a-HfO2 covered by InNi by ML-r2SCAN (remark: a learned potential made the glass) => unrelaxed work of separation 0.5 J/m²
a-SiO2 covered by Lu3Sn by ML-r2SCAN (remark: a learned potential made the glass) => unrelaxed work of separation 2.3 J/m²
a-ZrO2 covered by NbNi, with 2 interfacial O atoms per nm² by ML-r2SCAN (remark: a learned potential made the glass) => unrelaxed work of separation 3.4 J/m²
crystalline HfN on amorphous HfO2 by ML-r2SCAN (remark: a learned potential made the glass) => unrelaxed work of separation 2.8 J/m²
a-ZrO2 covered by SrNb by ML-r2SCAN (remark: a learned potential made the glass) => unrelaxed work of separation 2.9 J/m²
a-HfSiO4 covered by Rh3Zr by ML-r2SCAN (remark: a learned potential made the glass) => unrelaxed work of separation 1.6 J/m²
a-ZrO2 covered by crystalline Hf3Ti, with 7 interfacial O atoms per nm² by ML-r2SCAN (remark: a learned potential made the glass) => unrelaxed work of separation 3.3 J/m²
a-HfO2 covered by crystalline MoZrN2, with 7 interfacial O atoms per nm² by ML-r2SCAN (remark: a learned potential made the glass) => unrelaxed work of separation 4.1 J/m²
a-Al2O3 covered by crystalline Ag3Nb by ML-r2SCAN (remark: a learned potential made the glass) => unrelaxed work of separation 1.4 J/m²
a-ZrO2 covered by crystalline Pb3Mo by ML-r2SCAN (remark: a learned potential made the glass) => unrelaxed work of separation 0.5 J/m²
a-HfO2 covered by Sc3Au, with 4.5 interfacial O atoms per nm² by ML-r2SCAN (remark: a learned potential made the glass) => unrelaxed work of separation 4.0 J/m²
crystalline WZr on amorphous Al2O3 by ML-r2SCAN (remark: a learned potential made the glass) => unrelaxed work of separation 3.7 J/m²
a-SiO2 covered by Ag by ML-r2SCAN (remark: a learned potential made the glass) => unrelaxed work of separation 0.2 J/m²
largely disordered Zr3Os on amorphous Al2O3 by ML-r2SCAN (remark: a learned potential made the glass) => unrelaxed work of separation 4.0 J/m²
a-Al2O3 covered by crystalline Cr3Zr, with 2 interfacial O atoms per nm² by ML-r2SCAN (remark: a learned potential made the glass) => unrelaxed work of separation 3.2 J/m²
a-SiO2 covered by Ru by ML-r2SCAN (remark: a learned potential made the glass) => unrelaxed work of separation 0.9 J/m²
a-HfSiO4 covered by largely disordered NiCa by ML-r2SCAN (remark: a learned potential made the glass) => unrelaxed work of separation 2.8 J/m²
a-Al2O3 covered by MnRu by ML-r2SCAN (remark: a learned potential made the glass) => unrelaxed work of separation 1.6 J/m²
W3Co on amorphous HfO2 with 4.5 O/nm² between them by ML-r2SCAN (remark: a learned potential made the glass) => unrelaxed work of separation 3.1 J/m²
a-HfO2 covered by Tl3Rh by ML-r2SCAN (remark: a learned potential made the glass) => unrelaxed work of separation 0.3 J/m²
Bi3In on amorphous ZrO2 with 4.5 O/nm² between them by ML-r2SCAN (remark: a learned potential made the glass) => unrelaxed work of separation 2.5 J/m²
Al3Ag on amorphous ZrO2 by ML-r2SCAN (remark: a learned potential made the glass) => unrelaxed work of separation 2.0 J/m²
a-ZrO2 covered by Si3Sn by ML-r2SCAN (remark: a learned potential made the glass) => unrelaxed work of separation 1.4 J/m²
Pt3Y on amorphous HfO2 with 4.5 O/nm² between them by ML-r2SCAN (remark: a learned potential made the glass) => unrelaxed work of separation 3.5 J/m²
a-SiO2 covered by Be3Fe by ML-r2SCAN (remark: a learned potential made the glass) => unrelaxed work of separation 2.0 J/m²
a-ZrO2 covered by crystalline W3Cr, with 7 interfacial O atoms per nm² by ML-r2SCAN (remark: a learned potential made the glass) => unrelaxed work of separation 2.8 J/m²
a-HfO2 covered by Mo3Be by ML-r2SCAN (remark: a learned potential made the glass) => unrelaxed work of separation 2.8 J/m²
a-HfSiO4 covered by ReAu by ML-r2SCAN (remark: a learned potential made the glass) => unrelaxed work of separation 0.3 J/m²
a-HfO2 covered by crystalline Sc3Zr by ML-r2SCAN (remark: a learned potential made the glass) => unrelaxed work of separation 4.4 J/m²
crystalline HfW on amorphous ZrO2 by ML-r2SCAN (remark: a learned potential made the glass) => unrelaxed work of separation 4.3 J/m²
a-HfSiO4 covered by largely disordered La3Mg by ML-r2SCAN (remark: a learned potential made the glass) => unrelaxed work of separation 3.0 J/m²
a-SiO2 covered by Co3Ta by ML-r2SCAN (remark: a learned potential made the glass) => unrelaxed work of separation 1.4 J/m²